Surrogate-model predictions

Within ML-r2SCAN+rVV10, a film of nickel(II) sulfide (11-20) on La3TaO7(001) (remark: this method failed a lab check: work of separation) is found to have a work of separation of 1 J/m².
Within ML-r2SCAN+rVV10, a film of palladium diarsenide (110) on cesium(110) is found to have a work of separation of 1.1 J/m².
a film of niobium diarsenide (001) on thallium bromide (110) was studied in ML-r2SCAN+rVV10 (remark: this method failed a lab check: work of separation), where its work of separation equals 1.07 J/m².
Within ML-r2SCAN+rVV10, a film of nickel nitride (10-11) on tin(110) is found to have a work of separation of 3.39 J/m².
Within ML-r2SCAN+rVV10, a film of Al2Ge2O7(11-1) on indium borate (10-14) is found to have a work of separation of 0.73 J/m².
a film of HfSiS(001) on calcium oxide (100) was studied in ML-r2SCAN+rVV10 (remark: this method failed a lab check: work of separation), where its work of separation equals 0.63 J/m².
Pnna BiNbO4(010) on Fd-3m ZnCr2O4(111) was studied in ML-r2SCAN+rVV10, where its work of separation equals 1.25 J/m².
I4/mmm NbPd3(112) on Fm-3m PrH2(110) was studied in ML-r2SCAN+rVV10, where its work of separation equals 2.27 J/m².
a film of niobium(110) on xenon(100) was studied in ML-r2SCAN+rVV10 (remark: this method failed a lab check: work of separation), where its work of separation equals 0.19 J/m².
a film of silver subfluoride (01-11) on TaMoN(001) was studied in ML-r2SCAN+rVV10, where its work of separation equals 2.18 J/m².
a film of copper(I) bromide (110) on magnesium selenide (100) was studied in ML-r2SCAN+rVV10, where its work of separation equals 0.43 J/m².
a film of Pd5B2(201) on CuBS2(103) was studied in ML-r2SCAN+rVV10 (remark: this method failed a lab check: work of separation), where its work of separation equals 1.9 J/m².
Within ML-r2SCAN+rVV10, a film of tin selenide (010) (Cmcm) on sodium bromide (100) is found to have a work of separation of 0.34 J/m².
the iron(110)/yttrium fluoride (111) (β-YF3 type) interface was studied in ML-r2SCAN+rVV10 (remark: this method failed a lab check: a work of adhesion's change between two substrates), where its work of separation equals 0.89 J/m².
the cerium(001)/nickel monosilicide (210) (MnP type) interface was studied in ML-r2SCAN+rVV10 (remark: this method has passed no lab check, and failed one on pairs that react), where its work of separation equals 3.4 J/m².
a film of NdPt2(100) on sodium chloride (110) was studied in ML-r2SCAN+rVV10 (remark: this method failed a lab check: work of separation), where its work of separation equals 0.76 J/m².